Machine-learning estimates, not calculations

| Compound | Space group | Case | Theory | Defect-pair binding energy for I_O(+1) + Mn_Hf(-2) → I_O–Mn_Hf(-1) [eV] |
|---|---|---|---|---|
| monoclinic HfO2 | P21/c | I_O-Mn_Hf complex | estimated HSE06 | 1.74 |